formula & space group & case & method & remark & transition level below conduction band (+1/0) [eV] \\
\hline
Bi2Ag2O2TeSe & P4mm & F substitutional on O & ML-HSE06 & further charges may be stable & 0.00 \\
KZnVO4 & Pnma & Tb substitutional on K & ML-HSE06 & further charges may be stable; 4f levels left out & 1.01 \\
Cu2ZnGeS4 & Pmn21 & Si substitutional on Ge & ML-r²SCAN with HSE06 band edges & further charges may be stable & 1.94 \\
InGaN2 & Pmc21 & Si substitutional on Ga & ML-DD-RSH-CAM & further charges may be stable & 0.03 \\
HfSiO4 & I41/amd & V on Hf's site & ML-r²SCAN with HSE06 band edges & further charges may be stable & 5.86 \\
In3AlN4 & Cm & Sn substitutional on In & ML-HSE06 & further charges may be stable & 0.01 \\
MgGeN2 & I-42d & Al substitutional on Mg & ML-r²SCAN with HSE06 band edges & further charges may be stable & 0.04 \\
AgGa2AsSe2 & I-4m2 & Ge substitutional on Ga & ML-DD-RSH-CAM & further charges may be stable & 0.04 \\
BaZn2As2 & Pnma & Dy substitutional on Ba & ML-HSE06 & further charges may be stable; 4f levels left out & 0.01 \\
NiO & P63mc & Ni vacancy & ML-HSE06 & further charges may be stable & 2.70 \\
LiGaS2 & I-42d & interstitial Li & ML-HSE06 & further charges may be stable & 0.24 \\
Sn2BrCl3 & R-3m & interstitial Cl & ML-r²SCAN+rVV10 with HSE06 band edges & further charges may be stable & 2.16 \\
TiSnO3 & P21/m & Sb substitutional on Sn & ML-r²SCAN+rVV10 with HSE06 band edges & further charges may be stable & 0.89 \\
AgCuGa2O4 & P-6m2 & interstitial O & ML-HSE06 & further charges may be stable & 0.96 \\
La4Zr3O12 & P1 & Nb substitutional on Zr & ML-r²SCAN with HSE06 band edges & further charges may be stable & 1.56 \\
SnS & P42/mmc & interstitial S & ML-r²SCAN with HSE06 band edges & further charges may be stable & 0.34 \\
LuTaO4 & C2/c & Zr substitutional on Lu & ML-HSE06 & further charges may be stable & 0.84 \\
SrSn2O5 & Pnma & interstitial O & ML-DD-RSH-CAM & further charges may be stable & 2.85 \\
Ga2Se3 & R-3c & Fe substitutional on Ga & ML-r²SCAN with HSE06 band edges & further charges may be stable & 0.66 \\
PrOBr & P4/nmm & O-on-Br antisite & ML-DD-RSH-CAM & further charges may be stable; 4f levels left out & 4.38 \\
AgCuCdGeSe4 & I-4 & Tb substitutional on Cd & ML-r²SCAN+rVV10 with HSE06 band edges & further charges may be stable; 4f levels left out & 0.00 \\
AgInSe2 & I-42d & interstitial Ag & ML-r²SCAN+rVV10 with HSE06 band edges & further charges may be stable & 0.01 \\
RbBa2RaSr4As5 & F-43m & As-on-Ra antisite & ML-r²SCAN with HSE06 band edges & further charges may be stable & 0.84 \\
trigonal Cs3Bi2Br9 & - & Ti substitutional on Bi & ML-HSE06 & further charges may be stable & 1.83 \\